* YbHI in #129: ML-r²SCAN shifted to the HSE06 gap + SOC direct optical absorption onset E_onset at 10 μm⁻¹ 2.7 eV
* Cu₃GeO₁₀As₂ in #11: ML-r2SCAN meta-GGA first-moment Debye temperature 750 K
* AlRu₃Sc₂ in #65: ML-r2SCAN meta-GGA resistivity–mean free path product (ρλ) 9 ×10⁻¹⁶ Ω m²
* La₁₄O₂₄Se in #8: ML-r2SCAN meta-GGA r2SCAN band gap without spin-orbit coupling 3.0 eV
* TaZnAl in P4/mcc: ML-r2SCAN meta-GGA 11 component of the elastic stiffness tensor in Voigt notation 288 GPa
* colquiriite-type CoLiCaF₆: ML-r²SCAN+U hole DOS mass mdh 28 m₀
* FeUSnO6 in P42nm: ML-r²SCAN+U m* of holes parallel to the (001) plane 26 m₀
* EuFeP12Ru3 in Cmme: ML-r2SCAN meta-GGA DOS spin polarization at EF 53 %
* Ti₅Te₄ in #87: ML-r2SCAN meta-GGA maximum Drude plasma frequency 1.7 eV
* GaVAlAsO₈ in #12: ML-r2SCAN meta-GGA hole–LO-phonon Fröhlich coupling αh 3
* Cu₃MgSc₂ in #123: ML-r2SCAN meta-GGA ρ_calc 5.1 g/cm^3
* La3HfRh4 in P4/mmm: ML-r2SCAN meta-GGA 33 component of the elastic stiffness tensor in Voigt notation 146 GPa
* ZrCrGa4Bi2O13 in C2: ML-r²SCAN + SOC k-linear conduction-band spin-splitting coefficient 0.189 eV Å
* H33PtC16N11O6 in P-1: ML-r²SCAN+rVV10 shifted to the HSE06 gap direct optical absorption onset E_onset at 1 μm⁻¹ 3.8 eV
* KGeO in I-4: ML-r²SCAN+U modulus of elasticity 30 GPa
* Pnma Sb2S3(101) on P4/nmm SnO(001): ML-r²SCAN+rVV10 with HSE06 band edges CBO (Sb₂S₃ − SnO) 0.2 eV
* Ba19Cr3Po6O39 in R-3: ML-r2SCAN meta-GGA effective hole mass along the crystallographic c axis 13 m₀
* PuUNa₂N₄ in #119: ML-r2SCAN meta-GGA energy of the next same-spin conduction band above the lowest conduction band 0.0 eV
* interface between Sc₃RuC₄ and AlGaSb₂(110): ML-r²SCAN with HSE06 band edges (remark: this method failed a lab check) ΦBp 0.5 eV
* Y₅Gd₃O₁₂ in #1: ML-HSE06 hybrid DFT estimated Eg^SOC 5.4 eV
* Ga₂AlScF₁₂ in #57, at a temperature of 300 K: ML-r2SCAN meta-GGA isochoric heat capacity Cv 2.7 MJ/(m³ K)
* Al₂ZnCu₄Sc in #166: ML-r2SCAN meta-GGA bulk modulus B 115 GPa
* Al₂Ba₃O₆ in #139, at a temperature of 300 K: ML-r²SCAN+U phonon thermal conductivity κph in grains of size 100 nm 4 W/m·K
* melilite-type ZnBa₂Ge₂O₇: ML-r2SCAN meta-GGA cv at 298 K 0.39 J/g·K
* perovskite CrGdO₃: ML-r²SCAN+U energy offset ΔE to the next same-spin valence band 0.00 eV
* Al₂PdSr₂ in #12: ML-r²SCAN+rVV10 13 component of the elastic stiffness tensor in Voigt notation 26 GPa
* Al₂Ru₂Sr₂C in #12: ML-r2SCAN meta-GGA speed of sound (transverse waves) 2.5 km/s
* MnTlRbF₆ in #163: ML-r²SCAN + SOC r2SCAN+SOC band gap 1.6 eV
* Sb₂AuRhIn₄ in #38: ML-r2SCAN meta-GGA worst-axis resistivity scaling figure of merit ρ0 × λ 32 ×10⁻¹⁶ Ω m²
* ZnCaSe₂ in #166: ML-r2SCAN meta-GGA total integrated IR intensity 1332 km/mol
* AuRhSc₂ in #225: ML-r2SCAN meta-GGA absorption cross section per unit volume of a small sphere in water from 700 to 1350 nm 7.6 μm²/μm³
* Al₃CuIr₂Zr₃ in #189: ML-r2SCAN meta-GGA smallest principal value of unscreened ħω_p 1.3 eV